Surrogate-model predictions (not first-principles results):

| formula | method | remark | ΔEf [eV atom⁻¹] |
|---|---|---|---|
| amorphous Al82La18 oxide | ML-r2SCAN+rVV10 | a learned potential made the glass | -3.3 |
| amorphous N0.67B0.25Ga0.08 | ML-r2SCAN | a learned potential made the glass | -0.7 |
| amorphous Sn0.29Zr0.28Zn0.24In0.19O1.67 | ML-r2SCAN+rVV10 | a learned potential made the glass | -2.3 |
| amorphous W74Ti10Al16 | ML-r2SCAN | a learned potential made the glass | 0.3 |
| amorphous Te0.85Zn0.15Ox | ML-r2SCAN+rVV10 | a learned potential made the glass | -1.1 |
| amorphous In59Al26Zr15 oxide | ML-r2SCAN+rVV10 | a learned potential made the glass | -2.5 |
| amorphous La0.67W0.28H0.05 (ρ = 2.543 g/cm³) | ML-r2SCAN+rVV10 | a learned potential made the glass | 0.3 |
| amorphous S0.66Sb0.25Ge0.09 | ML-r2SCAN+rVV10 | a learned potential made the glass | -0.2 |
| amorphous Si63C37 at 2.417 g/cm³ | ML-r2SCAN+rVV10 | a learned potential made the glass | 0.3 |
| amorphous Si0.69P0.22Ca0.09O2.02 | ML-r2SCAN+rVV10 | a learned potential made the glass | -2.8 |
| amorphous silicon barium oxynitride (Si0.79Ba0.21O1.215N0.384) | ML-r2SCAN+rVV10 | a learned potential made the glass | -2.6 |
| amorphous C0.36Cu0.31N0.24Si0.09 (ρ = 2.542 g/cm³) | ML-r2SCAN+rVV10 | a learned potential made the glass | 0.1 |
| amorphous Te0.74Sn0.26 | ML-r2SCAN+rVV10 | a learned potential made the glass | 0.0 |
| amorphous Hf0.36Y0.32Ti0.32O1.84 | ML-r2SCAN+rVV10 | a learned potential made the glass | -3.7 |
| amorphous In0.72Si0.15Ga0.13O1.58 | ML-r2SCAN+rVV10 | a learned potential made the glass | -2.0 |
| amorphous Ge56Ta44 oxide | ML-r2SCAN+rVV10 | a learned potential made the glass | -2.3 |